Estimated by a model fitted to DFT

Calculations on substitutional As on the N site paired with an interstitial F atom at nearest-neighbour distance in wurtzite GaN with ML-estimated HSE06 yield a binding energy of the complex formed via As_N(0) + F_i(-1) → As_N–F_i(-1) of 0.16 eV.
Calculations on the W interstitial in charge state +4 in Al2O3 (C2/m) (θ-phase) with ML-estimated r2SCAN yield a migration energy of 1.76 eV.
Calculations on W occupying one Hf site in the first coordination shell of interstitial Cu in baddeleyite-type HfO2 with ML-estimated HSE06 yield a pair binding energy (W_Hf(+2) + Cu_i(+1) → W_Hf–Cu_i(+3)) of -0.03 eV.
Calculations on the nearest-neighbour pair of B on the Si sublattice and substitutional N on the Si site in 4H-SiC (P63mc) with ML-estimated HSE06 (remark: shallow levels aren't counted) yield a +1/0 level relative to the VBM of 0.01 eV.
Calculations on the Ba_Si-S_N pair in β-Si3N4 with ML-predicted HSE06 (remark: shallow levels aren't counted) yield a transition level above valence band (+2/+1) of 0.19 eV.
Calculations on one C atom in place of a host La atom with the C-on-La substitution as its nearest neighbour in A-La2O3 with estimated HSE06 (remark: shallow levels aren't counted) yield a location of ε(+4/+3) above the valence band edge of 0.61 eV.
Calculations on one Na atom in place of a host Sn atom immediately neighbouring a single Hf atom replacing Sn in alpha-SnO with ML-HSE06 yield a binding energy of the pair in charge state -1 of 0.02 eV.
With surrogate HSE06, we obtain for the nearest-neighbour configuration of N substituting for O and interstitial K in α-quartz GeO2 (P3121) a binding energy for all-neutral constituents of 3.13 eV.
With ML-HSE06, we obtain for the +1 state of interstitial K in fluorite CaF2 a migration barrier of 1.79 eV.
Calculations on Li at a Zn site paired with a Re_In substitution in InGaZnO4 (P2/m) (an ordered alloy) with surrogate HSE06 yield a binding energy (positive if they attract) (between neutral defects) of 2.71 eV.
With ML-estimated HSE06, we obtain for the nearest-neighbour pair of Cl at a site normally held by O and Mn occupying one Ga site in β-Ga2O3 (C2/m) a Fermi-level-dependent binding energy at mid-gap of 0.13 eV.
Calculations on the nearest-neighbour pair of substitutional C on the Al site and one B atom in place of a host Al atom in wurtzite AlN with ML-estimated HSE06 yield an energy gain upon B_Al(0) + C_Al(-1) → B_Al–C_Al(-1) of 0.93 eV.
With ML-estimated HSE06, we obtain for the Zn_Be substitutional defect immediately neighbouring the Si_Be substitutional defect in wurtzite BeO (P63mc) a binding energy (positive if they attract) (Si_Be(-2) + Zn_Be(-2) → Si_Be–Zn_Be(-4)) of -0.04 eV.
With ML-predicted HSE06, we obtain for interstitial O next to the Sc_Zn substitutional defect in cubic ZnTe a defect-pair binding energy for Sc_Zn(-1) + O_i(0) → Sc_Zn–O_i(-1) of 0.34 eV.
With ML-estimated HSE06, we obtain for Ca substituting for Zr next to the C_Hf substitutional defect in HfZrO4 (Pc) (an ordered alloy) an energy lowering upon pairing, C_Hf(0) + Ca_Zr(-2) → C_Hf–Ca_Zr(-2) of 0.77 eV.
Calculations on C at a site normally held by Si in the first coordination shell of one O atom in place of a host Si atom in α-quartz SiO2 with surrogate HSE06 yield a fixed-charge binding energy for C_Si(0) + O_Si(-2) → C_Si–O_Si(-2) of 1.1 eV.
Calculations on fluorine at an oxygen site paired with molybdenum in place of one yttrium atom in bixbyite Y2O3 with ML-HSE06 yield a binding energy for F_O(+1) + Mo_Y(0) → F_O–Mo_Y(+1) of 0.26 eV.
With ML-predicted HSE, we obtain for a F interstitial complexed with a vanadium interstitial in diamond-cubic Ge a complex binding energy for (F_i–vanadium_i) (q = +1) from F_i (q = -1) + vanadium_i (q = +2) (positive = bound) of 0.95 eV.
Calculations on the Mg_Si-V_Si complex in silicon with ML-HSE06 (remark: shallow levels aren't counted) yield a charge transition level (0/-1) below the conduction band minimum of 0.46 eV.
Calculations on Mo in interstitial configuration with charge +2 in In2O3 (Ia-3) (bixbyite) with surrogate r2SCAN yield a migration barrier of 1.43 eV.
With surrogate HSE06, we obtain for the C_i-F_i pair in zinc-blende InP (F-43m) a binding energy for all-neutral constituents of 1.56 eV.
Calculations on a single Cl atom replacing As next to a single Sc atom replacing Ga in zinc-blende GaAs (F-43m) with ML-predicted HSE06 (remark: shallow levels aren't counted) yield a ε(+2/0) − E_V of 0.92 eV.
With estimated HSE06 hybrid DFT, we obtain for La on Hf's site next to interstitial vanadium (V, which isn't a vacancy) in HfSiO4 (I41/amd) a binding energy (positive if they attract) (La_Hf(-1) + vanadium_i(-1) → La_Hf–vanadium_i(-2)) of 0.04 eV.
Calculations on the 1NN complex of substitutional Ba on the Zr site with S on the O sublattice in baddeleyite (ZrO2) with estimated HSE06 (remark: shallow levels aren't counted) yield a charge transition level (+4/+2) below the conduction band minimum of 3.55 eV.